The Sc_La + La_Sc antisite pair in LaScO₃ (lanthanum scandium oxide) in Ibca (charge: 0) was studied in ML-DFT-r2SCAN, where its total energy change on exchanging the positions of two nearby atoms equals 0.8 eV.